## Ga3PPbSe4 (20-1) (space group No. 5), from the bulk band edges
ML-r²SCAN+rVV10 results
ionization energy: 5.7 eV